ML estimates for materials that may not exist (not first-principles results).

Compound & Method & Shortest distance across [Å] \\
\hline
Ti$_{5}$Se$_{4}$(110) [I4/m]/CaSnO$_{3}$(010) [Pnma] interface & ML-r2SCAN+rVV10 & 1.9 \\
TiSi$_{2}$(010) [Cmcm]/NbPd$_{3}$(001) [I4/mmm] interface & ML-r2SCAN+rVV10 & 2.4 \\
P63/mcm Y5Si3(0001) on Cmc21 Si2N2O(010) & ML-r2SCAN+rVV10 & 2.2 \\
SrCl$_{2}$(110) [Fm-3m]/ZnGa$_{2}$O$_{4}$(100) [Fd-3m] interface, coincidence cell 2 & ML-r2SCAN+rVV10 & 2.3 \\
MgTi$_{2}$O$_{5}$(001) [Cmcm]/Nb$_{2}$O$_{5}$(100) [C2/c] interface & ML-r2SCAN+rVV10 & 2.0 \\
ZrSi$_{2}$(010) [Cmcm]/BAs(110) [F-43m] interface & ML-r2SCAN+rVV10 & 2.1 \\
CdSe(11-20) [P6$_{3}$mc]/In$_{2}$O$_{3}$(110) [Ia-3] interface & ML-r2SCAN+rVV10 & 2.2 \\
F-43m AlP(100) on R-3c Fe2O3(01-12), fit 2 & ML-r2SCAN+rVV10 & 1.8 \\
MgSb$_{2}$O$_{6}$(100) [P4$_{2}$/mnm]/InP(110) [F-43m] interface & ML-r2SCAN+rVV10 & 1.9 \\
Cmcm TiSi2(010) on I-42d AgAlTe2(101) & ML-r2SCAN+rVV10 & 2.5 \\
NaBr(100) [Fm-3m]/Mo$_{5}$Si$_{3}$(101) [I4/mcm] interface, coincidence cell 3 & ML-r2SCAN+rVV10 & 2.7 \\
Nb(110) [Im-3m]/LuNbO$_{4}$(110) [C2/c] interface & ML-r2SCAN+rVV10 & 2.1 \\
Cr$_{3}$Si(100) [Pm-3n]/NbAu$_{2}$(10-10) [P6/mmm] interface & ML-r2SCAN+rVV10 & 2.4 \\
P63/mmc Ru(0001) on Pm-3m VRh3(100) & ML-r2SCAN+rVV10 & 2.6 \\
Pt(100) [Fm-3m]/NiSi$_{3}$P$_{4}$(102) [I-42m] interface & ML-r2SCAN+rVV10 & 2.2 \\
ZrGe$_{2}$(021) [Cmcm]/BaTi$_{2}$O$_{5}$(10-1) [C2] interface & ML-r2SCAN+rVV10 & 1.9 \\
Os(10-11) [P6$_{3}$/mmc]/Li(110) [Im-3m] interface & ML-r2SCAN+rVV10 & 2.5 \\
TiIr$_{3}$(110) [Pm-3m]/MnO$_{2}$(110) [P4$_{2}$/mnm] interface & ML-r2SCAN+rVV10 & 1.9 \\
Ni$_{5}$Ge$_{3}$(100) [C2]/As$_{2}$Se$_{3}$(010) [P2$_{1}$/c] interface & ML-r2SCAN+rVV10 & 2.3 \\
R-3m Sr2NI(0001) on Pnma SrAl2O4(001) & ML-r2SCAN+rVV10 & 3.1 \\
R-3m Ba3P2O8(0001) on P42/mnm Bi2MgO6(101), fit 2 & ML-r2SCAN+rVV10 & 2.6 \\
ZrPtGe(001) [Pnma]/Ru$_{2}$Si(010) [Pnma] interface & ML-r2SCAN+rVV10 & 2.4 \\
ScPd$_{3}$(110) [Pm-3m]/BaSnO$_{3}$(110) [Pm-3m] interface & ML-r2SCAN+rVV10 & 2.0 \\
R-3c Ga2O3(0001) on Fm-3m MgO(100) & ML-r2SCAN+rVV10 & 2.0 \\